Machine-learning estimates for known or invented materials (not calculations)

Task: estimate the ML-r²SCAN result for neutral Vac_{B} in RbCdB3O6 [C2/c] (B-rich).
Answer: ΔE_f 9.07 eV

Q: What does ML-r²SCAN give for a neutral S vacancy in Y3In5S12 [P21/m] (S-rich)?
A: The ΔE_f is 1.96 eV.

Task: estimate the ML-r2SCAN+rVV10 result for neutral Vac_{K} in K2GeBiTe4S4 [P2/m] (K-rich).
Answer: ΔE_f 3.53 eV

Q: What does ML-r²SCAN give for neutral Vac_{O} in P3PtO6 [R-3] (O-rich)?
A: The ΔE_f is 3.42 eV.

Q: What does ML-r²SCAN give for neutral Vac_{Y} in YSc5Cu6 [Immm] (Y-rich)?
A: The ΔE_f is 2.16 eV.

Q: What does ML-r²SCAN give for neutral Vac_{W} in violet tungsten oxide (W18O49) [P2/m] (W-rich)?
A: The ΔE_f is 3.28 eV.

Task: estimate the ML-r²SCAN result for neutral Vac_{Ag} in Ag2HgGeS4 [F222] (Ag-rich).
Answer: ΔE_f 0.71 eV

Task: estimate the ML-r²SCAN result for neutral Vac_{Na} in La7Na6RhO21 [R-3] (Na-rich).
Answer: ΔE_f 3.63 eV